Approximate values: calculated results with some random noise added.

Method: approximate r2SCAN; property: E<sub>a</sub> for diffusion; structure: the vanadium–vacancy pair moving on the Ru sublattice in Ru; value: about 5.56 eV.
The approximate r2SCAN+rVV10 with HSE06 band edges number for the valence band offset ΔE<sub>v</sub> (positive if lower in AlSb) of the Ca<sub>2</sub>AsI(0001) [R-3m]/AlSb(111)B [F-43m] heterojunction is about -0.42 eV.
What does approximate HSE06 + SOC give for the ΔΦ<sub>Bn</sub> of Si-site Sn at the junction of amorphous Hf<sub>0.50</sub>Si<sub>0.50</sub> with Si (sample no. 3, layer 2, site no. 2, local environment: 1 Hf, 4 Si)? about 0.20 eV.
Here the interface separation energy for Ge(100) [Fd-3m] deposited on SrTiO<sub>3</sub>(100) [Pm-3m] is given by approximate r2SCAN+rVV10 as 1.62 J/m^2.
The approximate r2SCAN result for the E<sub>bind</sub> (Ga<sub>Sn</sub>′ + V<sub>O</sub><sup>••</sup> -> (Ga<sub>Sn</sub>-V<sub>O</sub>)<sup>•</sup>, > 0 is attractive) of the Ga–vacancy complex (Ga<sub>Sn</sub>–V<sub>O</sub>) in α-SnO is about 0.41 eV.
As for the C–C complex (C<sub>N</sub>–C<sub>N</sub>) in GaN, the E<sub>bind</sub> (C<sub>N</sub>′ + C<sub>N</sub>′ -> (C<sub>N</sub>-C<sub>N</sub>)′′, > 0 is attractive) with approximate r2SCAN comes out at about -0.25 eV.
The entry for Cu_i at the In<sub>0.5</sub>Al<sub>0.5</sub>P/In<sub>0.5</sub>Ga<sub>0.5</sub>P(001) heterointerface (1.55×10¹⁴ per cm²) records the approximate r2SCAN ΔE<sub>seg</sub> (In<sub>0.5</sub>Ga<sub>0.5</sub>P bulk → interface) as -0.14 eV.
The entry for a vacancy of Hf next to interstitial Li in monoclinic HfO2 (P21/c) (remark: the host may rearrange around v_Hf(-2)) records the approximate HSE06 E<sub>bind</sub> (V<sub>Hf</sub>′′ + Li<sub>i</sub><sup>•</sup> -> (V<sub>Hf</sub>-Li<sub>i</sub>)′, > 0 is attractive) as 2.94 eV.
If approximate r2SCAN is used for C in place of Ge or Si at the interface of Si0.5Ge0.5 on Ge(001) (0.78×10¹⁴ per cm²) (remark: the alloy is an ordered stand-in), the resulting E<sub>seg</sub> (from bulk Ge) is about -0.23 eV.
Note on carbon incorporated in the film on the silicon site surrounded by 4 titanium and 4 silicon atoms (site 10) in sample 3 of silicon contacted with amorphous Ti<sub>0.33</sub>Si<sub>0.67</sub>: ΔΦ<sub>Bn</sub> with approximate r2SCAN (VASP, relaxed) is about -0.14 eV.
For Br solute in Cu at 750 K, approximate r2SCAN gives the E<sub>seg</sub> at the most stable site as -1.27 eV.
The value we adopt for the approximate r2SCAN+rVV10 with HSE06 band edges conduction band offset ΔE<sub>c</sub> (positive if lower in SnSe<sub>2</sub>) of Bi2Te2Se on SnSe2 is about -0.73 eV.
